# Machine-learning estimates for materials that may not exist

ML-r2SCAN gives La1 Mn1 Pd1 (Imm2, orthorhombic) an estimated bandgap of 0.00 eV.